Machine-learning estimates for materials that may not exist (not calculations)

ML-DFT-r2SCAN predicts that RhCoRuSn (F-43m, No. 216) has a shear modulus of 69 GPa.
ML-DFT-r2SCAN predicts that MnSi3N5 (Fd-3m, No. 227) has a predicted Eg of 0.18 eV.